Surrogate-model predictions for materials that may not exist (not calculations)

Q: What does ML-r2SCAN give for the Mg2Er/AlN(000-1) metal-semiconductor junction?
A: The interfacial energy γ is 1.14 J m⁻².

Task: estimate the ML-r²SCAN+D3 result for non-crystalline GeSiAsSeS (atomic ratio Ge:Si:As:Se:S = 19:11:27:21:22) (remark: a learned potential made the glass).
Answer: formation energy -0.18 eV atom⁻¹

Q: What does ML-r²SCAN and r²SCAN+rVV10 give for ordered In0.2Al0.8P (Imm2)?
A: The high-frequency relative permittivity is 7.76.

Task: estimate the ML-r²SCAN+rVV10 with HSE06 band edges result for F(Se) in Rb3GePSe7 (P-1) (remark: further charges may be stable).
Answer: ε(+1/0) − Ev 1.20 eV

Q: What does ML-r²SCAN+U give for KNaFe2Te4 (C2/c) (remark: without LO-TO splitting)?
A: The maximum zone-center phonon frequency (no LO-TO splitting) is 253 1/cm.

Q: What does ML-r2SCAN give for a (010)-oriented Nb5VCuIrPd surface (Cm)?
A: The electron work function is 4.31 eV.

Task: estimate the ML-r²SCAN+U result for MnWO3 (R-3).
Answer: hole effective mass 2.79 m₀

Q: What does ML-r2SCAN give for Al6Ag2Ge (P-62m)?
A: The estimated band gap Eg is 0.00 eV.